Machine-learning estimates, not calculations

Q: What does ML-estimated r²SCAN+rVV10 give for CdSe(110) [F-43m] covered by Mg3Nb6O11(01-12) [P-3m1]?
A: The interface separation energy is 1.15 J m-2.

Task: estimate the ML-estimated r²SCAN+rVV10 result for Im-3m Na(110) on P4132 Nb3Al2C(110).
Answer: interface separation energy 1.36 J m-2

Task: estimate the ML-estimated r²SCAN+rVV10 result for TbHg(111) [Pm-3m] covered by Li(100) [Im-3m].
Answer: interface separation energy 1.52 J m-2

Q: What does ML-estimated r²SCAN+rVV10 give for Fm-3m Au(110) on Ibam SiSe2(010) (remark: this method failed a lab check: work of separation)?
A: The interface separation energy is 0.6 J m-2.

Q: What does ML-estimated r²SCAN+rVV10 give for As2S3(010) [P21/c] covered by V2AlC(10-10) [P63/mmc] (remark: this method failed a lab check: work of separation)?
A: The interface separation energy is 0.93 J m-2.

Task: estimate the ML-estimated r²SCAN+rVV10 result for Li(100) [Im-3m] covered by NbN(100) [Fm-3m].
Answer: interface separation energy 1.65 J m-2

Task: estimate the ML-estimated r²SCAN+rVV10 result for Mg(0001) [P63/mmc] covered by CuAl2(110) [I4/mcm].
Answer: interface separation energy 1.67 J m-2

Task: estimate the ML-estimated r²SCAN+rVV10 result for a Sb(0001)/IrO2(100) (rutile structure) stack (remark: this method has passed no lab check, and failed one on pairs that react).
Answer: work of interfacial separation per unit area 1.33 J m-2

Task: estimate the ML-estimated r²SCAN+rVV10 result for CdO(100) [Fm-3m] covered by Rb2PtS2(001) [Immm].
Answer: interface separation energy 0.42 J m-2

Q: What does ML-estimated r²SCAN+rVV10 give for Al(110) [Fm-3m] covered by NiAl(111) [Pm-3m]?
A: The interface separation energy is 3.62 J m-2.

Task: estimate the ML-estimated r²SCAN+rVV10 result for NbO(100) [Pm-3m] covered by Pd4S(110) [P-421c].
Answer: interface separation energy 3.85 J m-2

Q: What does ML-estimated r²SCAN+rVV10 give for ScAlN2(010) [Pmc21] [wurtzite (10-10)] covered by NiSb(0001) [P63/mmc] (remark: this method failed a lab check: work of separation)?
A: The interface separation energy is 2.49 J m-2.

Q: What does ML-estimated r²SCAN+rVV10 give for YScO3(110) [Pnma] covered by TiAl3(112) [I4/mmm] (remark: this method failed a lab check: work of separation)?
A: The interface separation energy is 1.65 J m-2.

Q: What does ML-estimated r²SCAN+rVV10 give for Bi2Se3(0001) [R-3m] covered by MgAu(110) [Pm-3m] (remark: this method failed a lab check: work of separation)?
A: The interface separation energy is 0.61 J m-2.

Q: What does ML-estimated r²SCAN+rVV10 give for P63/mmc Ti(0001) on P4/mmm FeNi(101)?
A: The interface separation energy is 4.84 J m-2.

Task: estimate the ML-estimated r²SCAN+rVV10 result for Si2N2O(110) [Cmc21] covered by GdAlO3(100) [Pnma].
Answer: interface separation energy 2.33 J m-2

Task: estimate the ML-estimated r²SCAN+rVV10 result for Ta2B(211) [I4/mcm] covered by Ta5Si3(101) [I4/mcm].
Answer: interface separation energy 4.69 J m-2

Q: What does ML-estimated r²SCAN+rVV10 give for Ti3O(0001) [P-31c] covered by Li(100) [Im-3m]?
A: The interface separation energy is 1.82 J m-2.

Task: estimate the ML-estimated r²SCAN+rVV10 result for HfO2(10-1) [P21/c] covered by MgTi2O5(001) [Cmcm].
Answer: interface separation energy 1.68 J m-2

Task: estimate the ML-estimated r²SCAN+rVV10 result for BeTe(100) [F-43m] covered by Sr3P4(100) [Fdd2].
Answer: interface separation energy 1.32 J m-2

Task: estimate the ML-estimated r²SCAN+rVV10 result for Fm-3m Pt(111) on P63mc Ru7B3(10-10).
Answer: interface separation energy 4.17 J m-2

Q: What does ML-estimated r²SCAN+rVV10 give for RbCl(110) [Fm-3m] covered by Fe3Si(110) [Fm-3m] (remark: this method failed a lab check: work of separation)?
A: The interface separation energy is 0.41 J m-2.

Task: estimate the ML-estimated r²SCAN+rVV10 result for Ti5Si4(001) [P41212] covered by MgCu2(100) [Fd-3m].
Answer: interface separation energy 3.38 J m-2

Task: estimate the ML-estimated r²SCAN+rVV10 result for R-3m Bi4Se3(0001) on R-3c TeO3(0001) (remark: this method failed a lab check: work of separation).
Answer: interface separation energy 1.86 J m-2

Task: estimate the ML-estimated r²SCAN+rVV10 result for GaAs(110) [F-43m] covered by YPt2(110) [Fd-3m] (remark: this method failed a lab check: work of separation).
Answer: interface separation energy 1.69 J m-2

Task: estimate the ML-estimated r²SCAN+rVV10 result for Cu2HgSiS4(010) [Pmn21] covered by Ba2ZnAs2(110) [Ibam].
Answer: interface separation energy 0.7 J m-2

Q: What does ML-estimated r²SCAN+rVV10 give for Pnma Pt2Ge3(201) on Fm-3m Cu(110)?
A: The interface separation energy is 2.77 J m-2.

Task: estimate the ML-estimated r²SCAN+rVV10 result for Se(10-10) [P3121] covered by Co2Si(101) [Pnma] (remark: this method failed a lab check: work of separation).
Answer: interface separation energy 2.53 J m-2

Task: estimate the ML-estimated r²SCAN+rVV10 result for WSe2(0001) [P63/mmc] covered by Ga(001) [Cmce] (remark: this method failed a lab check: work of separation).
Answer: interface separation energy 0.44 J m-2

Q: What does ML-estimated r²SCAN+rVV10 give for Fe2O3(0001) [R-3c] covered by Pb(100) [Fm-3m] (remark: this method failed a lab check: work of separation)?
A: The interface separation energy is 1.19 J m-2.

Q: What does ML-estimated r²SCAN+rVV10 give for LaS(100) [Fm-3m] covered by TiB2(0001) [P6/mmm]?
A: The interface separation energy is 2.67 J m-2.

Q: What does ML-estimated r²SCAN+rVV10 give for Zr(0001) on In2O3(110) (bixbyite structure) (remark: this method failed a lab check: a work of adhesion's change between two substrates)?
A: The work of interfacial separation per unit area is 3.98 J m-2.